Estimates from a network trained on simulations

crystal, symmetry, system, method, result
CuLa₂MnS₅, Cmc2₁, -, ML-r2SCAN, elastic constant (C12) 50 GPa
IrO₆Ti₂, P4₂/mnm, -, ML-r2SCANh, largest atomic moment 0.35 μB
CoS₂Y₆, P3̄m1, -, ML-r2SCAN+rVV10, mean sound speed 2.9 km/s
Ba₅Mn₅O₂₄Sr₃Ti₃, P1, -, ML-r2SCAN+U, distance to the next valence band of its spin 0.01 eV
Al₂ZnZr, Cmcm, -, ML-r2SCAN, rms Fermi velocity 6.0 ×10⁵ m/s
AlNi₄Zn₃, P4/mmm, -, ML-r2SCAN, reflectance (550 nm) 55 %
Ba₃NaO₆Sb, R3̄c, at T = 300 K, ML-r2SCAN, frequency below which heat is carried (50%) 49 cm-1
Ba₃Ga₈Pd₃, Immm, -, ML-r2SCAN, interband ε2 (1.25 eV) 28
Ga₂HoPb₂Yb, P2₁3, -, ML-r2SCAN, elastic constant (C44) 31 GPa
"ZrS(001) (P4/nmm)/Ti₂AlN(0001) (P6₃/mmc), lattice match 2", -, -, ML-r2SCAN+rVV10, contact potential -1.5 eV
AsCa₂S₆Ta, P2₁/c, -, ML-r2SCAN+U shifted to the HSE06 gap, predicted onset above band gap 0.22 eV
C₂GdNaO₆, P1̄, -, ML-r2SCAN, distance to the next valence band of its spin 0.09 eV
Gd₅Ta₂, Ibam, -, ML-r2SCAN, mean phonon frequency 91 cm-1
Ca3Co3Ga2O3F12, R32, -, ML-r2SCAN, magnetisation 0.01 T
Au₂GaNi₉, P4/mmm, -, ML-r2SCAN, elastic constant (C66) 110 GPa
CoGaGe, R3̄m, -, ML-r2SCAN, resistivity times mean free path along worst axis 15 ×10⁻¹⁶ Ω m²